These calculated values have been blurred a little, so none is exact.

If approximate DFT-r2SCAN is used for Cu with Zr in solid solution (500 K), the resulting segregation energy at the most favorable site is -0.99 eV.
For Mg in Au at 900 K, the segregation energy at the most favorable site expected from approximate DFT-r2SCAN is 0.15 eV.
Within the approximate DFT-r2SCAN approximation, the segregation energy at the most favorable site for Zr in Al at 450 K takes the value -0.68 eV.
With the approximate DFT-r2SCAN functional, the segregation energy at the most favorable site for Au with Mn in solid solution (750 K) works out to 0.0 eV.
Note that the approximate DFT-r2SCAN segregation energy at the most favorable site for Cu with Al in solid solution (850 K) is -0.40 eV.
